Machine-learning estimates, not calculations

ML-HSE06 predicts that the Y_Ga–Be_i center in wurtzite GaN (P6_3mc, hexagonal) has a pair binding energy (positive = bound) for Y_Ga^{0} + Be_i^{+2} -> (Y_Ga–Be_i)^{+2} of 0.37 eV. ML-estimated HSE06 gives the V_O–K_i center in low quartz (SiO2) a pair binding energy (positive = bound) for V_O^{0} + K_i^{0} -> (V_O–K_i)^{0} of 1.57 eV. surrogate HSE06 gives the S_C–Zn_Si center in 4H-SiC a pair binding energy (positive = bound) for S_C^{+2} + Zn_Si^{-1} -> (S_C–Zn_Si)^{+1} of 1.86 eV.